Estimates, from a fitted model

For each compound: ML-estimated θ_D [K]; ML-estimated total thermal conductivity [W/(m K)]; ML-estimated elastic modulus E [GPa]; ML-estimated bulk modulus B [GPa]; ML-estimated melting point [K]
Ba2Ag7Au, 168, 23.8, 51, 57, 1121
Ir0.9Sb0.84Se0.95Te0.05, 302, 6.7, 200, 145, 1757
CuS3, 299, 2.89, 55, 40.3, 672
Ba2CuMoO6 (No. 87), 354, 2.31, 140, 114, 1815
PtP0.04Sb1.96, 290, 6.9, 170, 153, 1459
KHoH4, 321, 3.49, 52, 31.0, 1037
Ni0.9Mn0.1, 447, 79, 220, 180, 1682
MgRh3C, 342, 15.8, 210, 199, 1546
Cd2Si3C4, 562, 14.3, 250, 153, 1616
NaICl2, 137, 0.84, 12, 12.4, 449
Zr2Rh5GeB2, 394, 13.5, 270, 235, 2057
YbTi2V2Cu4Pt, 289, 4.10, 150, 135, 1277
Nb0.52Mn2.48, 416, 9.7, 200, 139, 1579
Ce3Pt1.89Sn6.6Bi0.4, 211, 5.2, 90, 83, 1435
ZrAs1.26P0.14Se0.5, 355, 2.89, 150, 114, 1711
Ni2SiS4, 388, 3.10, 100, 86, 1334
GdN2, 408, 8.1, 200, 151, 1869
SmSi4Pt5, 281, 16.9, 170, 189, 1792
MgCu3B, 364, 44.3, 140, 122, 1123
Pr2Mn3Ag9Sb7, 183, 4.58, 63, 63, 1112
Lu0.9Mn4.2Fe1.8Sn6, 305, 6.6, 120, 77, 1227
CaBe13, 1061, 55, 220, 100, 1710
ZrFeSi2, 517, 5.9, 260, 162, 1924
La3Ni1.4175Co0.4725Sn7, 245, 11.8, 90, 76, 1319